Calculated results with some random noise added

Q: What does approximate HSE06 give for one Sc atom in place of a host Al atom and Sc at a site normally held by Al side by side in wurtzite AlN?
A: The binding energy (positive if they attract) (between neutral defects) is -0.02 eV.

Task: estimate the approximate HSE06 result for a complex of interstitial O and interstitial O in Hf0.5Zr0.5O2 in hafnia's polar orthorhombic form, with Hf and Zr in alternate (001) planes (remark: O_i–O_i(-4) may not be converged).
Answer: stabilization energy of the pair in O_i(-2) + O_i(-2) → O_i–O_i(-4) 0.54 eV

Q: What does approximate HSE06 give for the B_Si-Li_i complex in silicon?
A: The binding energy (positive if they attract) (Fermi level at mid-gap) is 0.75 eV.

Q: What does approximate HSE06 give for a F atom occupying an O site next to a vacancy on the Be site in wurtzite BeO?
A: The energy released by the reaction F_O(+1) + v_Be(+1) → F_O–v_Be(+2) is 0.34 eV.

Task: estimate the approximate HSE06 result for a complex of Y replacing a Hf atom and a Li_i interstitial in m-HfO2.
Answer: binding energy in the neutral charge state 5.19 eV

Q: What does approximate HSE06 give for a complex of Nb replacing a Ti atom and a vacant Ti site in rutile (TiO2) (remark: sensitive to the host's soft mode; the host may rearrange around Nb_Ti–v_Ti(0); the host may rearrange around v_Ti(0))?
A: The neutral binding energy is 1.82 eV.

Q: What does approximate HSE06 give for a B_N substitution beside boron on the nitrogen site in hexagonal BN?
A: The charge-neutral pair binding energy is 3.32 eV.

Task: estimate the approximate HSE06 result for F on the C site next to a P atom occupying a Si site in 4H-SiC [P63mc].
Answer: binding energy (positive if they attract) (Fermi level at the conduction band's bottom) 1.86 eV

Task: estimate the approximate HSE06 result for the nearest-neighbour pair of a single H interstitial and a single Cd atom replacing Ga in wurtzite GaN [P63mc].
Answer: Fermi-level-dependent binding energy at mid-gap 1.14 eV

Task: estimate the approximate HSE06 result for C substituting for Si paired with the Na interstitial at nearest-neighbour distance in α-quartz SiO2 [P3221] (remark: C_Si–Na_i can rearrange into a lower defect).
Answer: pair binding energy at total charge +1 0.08 eV

Task: estimate the approximate HSE06 result for the Mg_Si-O_N pair in β-Si3N4.
Answer: binding energy (positive if they attract) (Mg_Si(-1) + O_N(+1) → Mg_Si–O_N(0)) 1.85 eV

Task: estimate the approximate HSE06 result for substitutional Ag on the Cd site and As occupying one Te site side by side in sphalerite-type CdTe.
Answer: equilibrium binding energy at the conduction band's bottom -0.69 eV